Within ML-r2SCAN+rVV10, monoclinic C10H20N2NiSb4 in P2_1/c is found to have an energy distance from the lowest conduction band to the next of 0.03 eV.

Within ML-DFT (r2SCAN), rhombohedral B7Cu3FO13 in R3c is found to have an energy distance from the lowest conduction band to the next of 0.01 eV.

Ca2InNbO6 in P21/c was studied in ML-DFT (r2SCAN), where its energy distance from the lowest conduction band to the next equals 0.04 eV.

Li2Pb2O3 in P4122 was studied in ML-DFT (r2SCAN), where its energy distance from the lowest conduction band to the next equals 0.05 eV.